Surrogate-model predictions

According to surrogate r²SCAN+rVV10, La(001) in contact with β-gallia-type Ga2O3(010) (remark: this method failed a lab check: a work of adhesion's change between two substrates) has an interface separation energy of 3.2 J/m^2.
At the surrogate r²SCAN+rVV10 level, Cd(10-11) (P6_3/mmc) grown on HoTl(110) (Pm-3m) shows a work of separation per unit area of 1.63 J/m^2.
According to surrogate r²SCAN+rVV10, Ta(110) in contact with Sb2O3(100) (remark: this method failed a lab check: a work of adhesion's change between two substrates) has an interface separation energy of 0.85 J/m^2.
At the surrogate r²SCAN+rVV10 level, HfSi2(010) (Cmcm) grown on Ge(110) (Fd-3m) (remark: this method failed a lab check: work of separation) shows a work of separation per unit area of 2.48 J/m^2.
At the surrogate r²SCAN+rVV10 level, Pb(001) in contact with polar orthorhombic hafnia-type HfO2(110) (remark: this method failed a lab check: a work of adhesion's change between two substrates) shows an interface separation energy of 0.68 J/m^2.
At the surrogate r²SCAN+rVV10 level, Sn(110) (I4_1/amd) grown on GeTe(111) (Fm-3m) (remark: this method failed a lab check: work of separation) shows a work of separation per unit area of 0.68 J/m^2.
According to surrogate r²SCAN+rVV10, PdSi(111) (Pnma) grown on Nb2GaC(0001) (P6_3/mmc) has a work of separation per unit area of 4.23 J/m^2.
At the surrogate r²SCAN+rVV10 level, V2C(110) (Pbcn) grown on MoO2(100) (P4_2/mnm) shows a work of separation per unit area of 3.96 J/m^2.
At the surrogate r²SCAN+rVV10 level, V(110) in contact with VN(110) (remark: this method has passed no lab check, and failed one on pairs that react) shows an interface separation energy of 5.3 J/m^2.
According to surrogate r²SCAN+rVV10, TiN(100) (Fm-3m) grown on Ti2C(100) (Fd-3m) has a work of separation per unit area of 4.5 J/m^2.
According to surrogate r²SCAN+rVV10, BaAgSb(0001) (P6_3/mmc) grown on ZnSnF6(01-12) (R-3) has a work of separation per unit area of 0.78 J/m^2.
At the surrogate r²SCAN+rVV10 level, La(0001) (P6_3/mmc) grown on MgCN2(01-12) (R-3m) (remark: this method failed a lab check: work of separation) shows a work of separation per unit area of 0.83 J/m^2.